# Properties predicted by machine learning for real and hypothetical materials (not simulated directly)

trigonal Fe₉Pd₃N₂ (space group P3̄m1) / ML-r²SCAN / elastic constant (C13): 112 GPa
triclinic Sr₃Ca₃Si₂Ge₂O₁₄ (space group P1̄) / ML-r²SCAN / highest longitudinal phonon frequency at gamma: 1028 cm-1
orthorhombic HgSb₂Br₄F₄ (space group Pca2₁) / ML-r2SCAN+rVV10 / predicted least direct gap: 2.77 eV
Re(101̄0)/KZnF₃(100) stack / ML-r2SCAN+rVV10 / interface dipole: 0.26 eV
monoclinic LiAsF₄ (space group P2₁) / ML-r2SCAN shifted to the HSE06 gap / Abbe number: 51.0
orthorhombic K₂NaAlSb₂ (space group Ibam), T/K = 300 / ML-r2SCAN+rVV10 / median speed (heat carriers): 1.82 km/s
rhombohedral Fe₃₂Pd₂₃ (space group R3̄) / ML-r²SCAN / sunlight absorbed by an opaque piece: 35.6 %
orthorhombic Mo₂NiPt₂ (space group Immm) / ML-r²SCAN / interband ε2 (1 eV): 53.4
tetragonal NdZn₂Ge₂ (space group I4/mmm), (103) facet / ML-r²SCAN / tensile surface stress averaged over directions: 2.08 N/m
monoclinic Zr₂SnO₆ (space group P2/m), T/K = 300 / ML-r²SCAN / median lifetime (heat carriers): 10.0 ps
cubic calcium stannate (CaSnO₃) (space group Pm3̄m) / ML-r²SCAN / distance to the next conduction band: 3.22 eV
rhombohedral K₂NaBiRhF₁₄ (space group R3̄), T/K = 300 / ML-r²SCAN / heat capacity weighted anharmonic linewidth percent of frequency: 7.90
ZrRu(110)/HgCdTe₂(001) [zincblende (100)] interface / ML-r2SCAN+rVV10 with HSE06 band edges (remark: this method failed a lab check) / hole barrier: 0.83 eV
monoclinic Ca₄Au₅In₃ (space group Cm) / ML-r²SCAN / Debye temperature: 185 K
trigonal Cs₆Tl₂Ga₂Te₁₃ (space group P3̄) / ML-r2SCAN+rVV10 / predicted least direct gap: 1.03 eV
BaMg2O3 (space group Immm) / ML-r2SCAN shifted to the HSE06 gap / birefringence at 589 nm: 0.029
trigonal La₄Tb₅SnSe₉ (space group P3̄) / ML-r2SCAN+rVV10 / absorption of a small sphere in water (700 to 1350 nm): 19.4 μm²/μm³
monoclinic gallium vanadate (GaVO₄) (space group C2/m) / ML-HSE / largest atomic moment: 0.89 μB
orthorhombic Y₉Zn₃Ni₁₀Pd₆ (space group Imm2) / ML-r²SCAN / interband ε2 (5 eV): 5.89
HgCdTe₂(112) [zincblende (110)]/rhombohedral BaTiO₃(112̄0) stack, coincidence cell 2 / ML-r2SCAN+rVV10 / interface dipole: 0.68 eV
orthorhombic LaPtIn₂ (space group Cmcm) / ML-GGA-PBEsol / density: 10.2 g/cm³
Na3Eu(CO3)3 (space group Ama2) / ML-r²SCAN / distance to the next conduction band of its spin: 0.01 eV
orthorhombic Sr₃CrO₆ (space group Cmc2₁) / ML-r²SCAN / largest longitudinal d: 1.6 pC/N
Ca2AsN3 (space group Cmce) / ML-r²SCAN / hole polaron mass: 2.15 m_e
rhombohedral Mg₂NiSeO₆ (space group R3) / ML-r²SCAN / electron polaron mass: 0.64 m_e
triclinic La₆TeSeO₁₄ (space group P1̄) / ML-r²SCAN / predicted least direct gap: 3.16 eV
Ca2PtAg (space group P21/m) / ML-r²SCAN / resistivity times mean free path along worst axis: 27.8 ×10⁻¹⁶ Ω m²
tetragonal Ca₃Ge₂O₇ (space group I4/mmm) / ML-r2SCAN + SOC / valence spin splitting: 0.00 meV
monoclinic GePSe₃H (space group P2₁/c), T/K = 300 / ML-r2SCAN+rVV10 / frequency below which heat is carried (50%): 29.6 cm-1
KScS2 (space group R-3m) / ML-r²SCAN / vibrational free energy (298 K): -6 meV/atom
Cs4VSnBr3Cl6 (space group I4122) / ML-r2SCAN+U+rVV10 / magnon bandwidth: 1.76 meV
tetragonal CsAg₂CdCl₅ (space group P4₂/m) / ML-r2SCAN+U+rVV10 shifted to the HSE06 gap / refractive index at 589 nm (across c): 1.91